Estimated by a model fitted to DFT

ML-r²SCAN+rVV10 run on W(110) bonded to MgF2(110) (remark: this method failed a lab check: a work of adhesion's change between two substrates) finished: interfacial cleavage energy = 0.78 J/m²
ML-r²SCAN+rVV10 run on film of LaMg(110) on V3B2(100) finished: work of separation (WoS) = 3.15 J/m²
ML-r²SCAN+rVV10 run on film of YAg(111) on Cu(110) finished: work of separation (WoS) = 2.67 J/m²
ML-r²SCAN+rVV10 run on film of Sb(01-15) on HoHg(100) finished: work of separation (WoS) = 2.18 J/m²
ML-r²SCAN+rVV10 run on film of Pd(110) on Sr3Sn2O7(100) (remark: this method failed a lab check: work of separation) finished: work of separation (WoS) = 1.21 J/m²
ML-r²SCAN+rVV10 run on film of RhSi(100) on Ag(111) finished: work of separation (WoS) = 2.09 J/m²
ML-r²SCAN+rVV10 run on film of YB12(100) on TbHg(110) finished: work of separation (WoS) = 2.76 J/m²
ML-r²SCAN+rVV10 run on film of BaPdS2(110) on SiC(111)B (F-43m) finished: work of separation (WoS) = 1.29 J/m²